Estimates for ideal, clean interfaces

- P4/mmm PdHg(110) on P42/mnm Ti2N(111): ML-estimated r2SCAN+rVV10 work of separation 3.02 J/m²